Estimated by a model fitted to DFT

| Formula | Space group | System | Functional | Remark | Result |
|---|---|---|---|---|---|
| HfO2 (hafnium dioxide) | No. 29 | O_i-Lu_Hf pair | ML-estimated hybrid DFT (HSE06) | shallow levels aren't counted | transition level above valence band (+2/+1) 0.52 eV |
| 4H-carborundum | - | Cr_i-Vac_Si pair | ML-hybrid DFT (HSE06) | - | binding energy (positive if they attract) (v_Si(-2) + Cr_i(+1) → v_Si–Cr_i(-1)) 4.74 eV |